Machine-learning estimates for possibly hypothetical materials (not simulated directly):

Calculations on Ti2Rh6B(331) in Fm-3m, cubic with ML-r2SCAN+rVV10 yield a work function of 4.56 eV.
Calculations on Sc2SiS(100) in I41/amd, tetragonal with ML-vdW-DF-cx yield a work function of 4.18 eV.
Calculations on YPt3(21-30) in P63/mmc, hexagonal with ML-r²SCAN yield a work function of 4.34 eV.
Calculations on the (001) surface of RhLaPd in Pnma with ML-r2SCAN+rVV10 yield a work function of 3.22 eV.